# Output of a DFT surrogate for known or invented materials (not calculations)

| compound | method | remark | electron barrier [eV] |
|---|---|---|---|
| BeSe(110) covered by PrMg2(110) | ML-r2SCAN+rVV10 with HSE06 band edges | this method failed a lab check; 4f levels left out | 1.2 |
| Sr2Nb2O7(010) covered by Pb(100) | ML-r2SCAN+rVV10 with HSE06 band edges | this method failed a lab check | 0.2 |